A fitted model's guesses for possibly hypothetical materials (not simulated directly):

[an ML model of a dielectric-dependent hybrid+SOC] Sr0.5Pb0.5Sn0.5Ti0.5O3/BiAlO3 on NdGaO3(001) (remark: this method failed a lab check): conduction band offset (BiAlO3 relative to Sr0.5Pb0.5Sn0.5Ti0.5O3) = -1.14 eV
[ML-DFT (r2SCAN)] Sr3Ge2O7 (I4/mmm), (100) surface, from the bulk band edges: E_vac − E_VBM = 5.01 eV